Estimates, from a fitted model

ML-estimated θ_D [K]:
boron monoselenide [Fm-3m, No. 225] is 329
AlMnTe2 is 193
Nb1.4Mn1.6 is 413
BCa2O16Si4Y2 is 614
Ta2TiZn is 279
TiAlPd2 [Fm-3m] is 258
Ni2Se3Sn is 251
Mn2S4Se2W is 223
Li0.3NbTe0.06S1.94 [P6_3/mmc, No. 194] is 312
Ge3Ni is 358
CsV3Cd3O11 [P21/c] is 331
Gd0.5Sm0.5Mn2Ge2 [I4/mmm, No. 139] is 344
Al2CoFe4P is 504
LaMo4Si20 is 613
Pd3Pt is 268
P2Sr2Zn [Cmc2_1, No. 36] is 318